Machine-learning estimates, not calculations

P-6m2 WC(10-10) on I-42d ZnSnAs2(110) | surrogate r²SCAN+rVV10 (remark: this method failed a lab check: work of separation) | work of separation W_sep 1.64 J m⁻²
Fm-3m Pt(110) on Pmn21 Cu3AsS4(010) | surrogate r²SCAN+rVV10 (remark: this method failed a lab check: work of separation) | work of separation W_sep 2.18 J m⁻²
tetragonal NbRu(110) on monoclinic MoTe2(001) | surrogate r²SCAN+rVV10 | work of separation W_sep 1.94 J m⁻²
hexagonal NiSb(10-11) on cubic Cu(110) | surrogate r²SCAN+rVV10 | work of separation W_sep 3 J m⁻²
cubic PbSe(110) on orthorhombic LaYO3(100) | surrogate r²SCAN+rVV10 | work of separation W_sep 1.03 J m⁻²
tetragonal BaCu2O2(100) on monoclinic SrBiO3(011) | surrogate r²SCAN+rVV10 | work of separation W_sep 1.36 J m⁻²
cubic Pt(100) on orthorhombic NiSb2(010) | surrogate r²SCAN+rVV10 | work of separation W_sep 2.92 J m⁻²
cubic BaSnO3(100) on cubic IrP3(100) | surrogate r²SCAN+rVV10 | work of separation W_sep 1.43 J m⁻²
Sn(100) coating on ζ-Fe2N-type Mo2C(101) | surrogate r²SCAN+rVV10 (remark: this method has passed no lab check, and failed one on pairs that react) | work of separation W_sep 2.5 J m⁻²
orthorhombic TiB(001) on tetragonal FePt(001) | surrogate r²SCAN+rVV10 | work of separation W_sep 5.12 J m⁻²
cubic ZrRh3(111) on cubic Li2AgSb(100) | surrogate r²SCAN+rVV10 (remark: this method failed a lab check: work of separation) | work of separation W_sep 2.25 J m⁻²
P4/mmm PdHg(101) on I4/mmm TiAl3(001) | surrogate r²SCAN+rVV10 | work of separation W_sep 2.85 J m⁻²
I4/mmm In(110) on P4/nmm LaOBr(001) | surrogate r²SCAN+rVV10 (remark: this method failed a lab check: work of separation) | work of separation W_sep 0.24 J m⁻²
orthorhombic Ag3Sn(021) on orthorhombic Pd2B(010) | surrogate r²SCAN+rVV10 | work of separation W_sep 2.56 J m⁻²
hexagonal YCu5(10-10) on cubic TbAs(100) | surrogate r²SCAN+rVV10 | work of separation W_sep 2.01 J m⁻²
orthorhombic FeAl3Si2(001) on TiSi2(010) (Fddd) | surrogate r²SCAN+rVV10 | work of separation W_sep 2.98 J m⁻²
tetragonal Sn(100) on tetragonal Ti5Te4(110) | surrogate r²SCAN+rVV10 | work of separation W_sep 0.66 J m⁻²
Ga(010) coating on CrB-type YSi(111) | surrogate r²SCAN+rVV10 (remark: this method has passed no lab check, and failed one on pairs that react) | work of separation W_sep 1.76 J m⁻²
hexagonal Ru2B3(10-12) on cubic CoAl(100) | surrogate r²SCAN+rVV10 | work of separation W_sep 5.62 J m⁻²
rhombohedral Bi(01-12) on hexagonal CuAlO2(11-20) | surrogate r²SCAN+rVV10 (remark: this method failed a lab check: work of separation) | work of separation W_sep 0.45 J m⁻²
I4/m Nb5Te4(100) on Fm-3m NiSi2(110) | surrogate r²SCAN+rVV10 | work of separation W_sep 0.68 J m⁻²
P4/nmm HfSiS(001) on P63/mcm Mn5Ge3(10-10) | surrogate r²SCAN+rVV10 | work of separation W_sep 0.74 J m⁻²
cubic Au(111) on cubic Mg2GeO4(110) | surrogate r²SCAN+rVV10 (remark: this method failed a lab check: work of separation) | work of separation W_sep 0.88 J m⁻²
hexagonal Hf5Ge3(10-11) on cubic CoGa(110) | surrogate r²SCAN+rVV10 | work of separation W_sep 3.14 J m⁻²
hexagonal SrAg5(0001) on hexagonal Be(0001) | surrogate r²SCAN+rVV10 | work of separation W_sep 2.33 J m⁻²
tetragonal BaNb4O6(001) on orthorhombic Ag2SO4(001) | surrogate r²SCAN+rVV10 (remark: this method failed a lab check: work of separation) | work of separation W_sep 1.17 J m⁻²
hexagonal LiPd(10-11) on hexagonal Hf(10-10) | surrogate r²SCAN+rVV10 | work of separation W_sep 3.16 J m⁻²
Fm-3m Ca(100) on Pm-3m Fe4N(111) | surrogate r²SCAN+rVV10 | work of separation W_sep 2.46 J m⁻²
hexagonal Zn(10-10) on cubic NdTe(100) | surrogate r²SCAN+rVV10 | work of separation W_sep 1.17 J m⁻²
P-3m1 SnSe2(0001) on P-421m BaS3(101) | surrogate r²SCAN+rVV10 | work of separation W_sep 0.37 J m⁻²
cubic TmIn3(110) on cubic Co2FeSi(110) | surrogate r²SCAN+rVV10 | work of separation W_sep 2.62 J m⁻²
Fd-3m LaRu2(100) on Fm-3m TbN(100) | surrogate r²SCAN+rVV10 (remark: this method failed a lab check: work of separation) | work of separation W_sep 2.19 J m⁻²